Calculated results with some random noise added

## sapphire (aluminum oxide), nearest-neighbor N_O–H_i pair
approximate hybrid DFT (HSE06) results
transition level ε(-2/0) measured down from the CBM: 1.23 eV

## monoclinic ZrO2 (P21/c), C on O's site next to N on O's site
approximate hybrid DFT (HSE06) results
remark: a level of C_O–N_O may be missing
transition level ε(-3/+1) measured down from the CBM: 1.55 eV